Neural-network predictions for materials that may not exist (not first-principles results):

Zr4BN (P4122, tetragonal) by ML-r2SCAN → atomisation energy per atom 6.56 eV per atom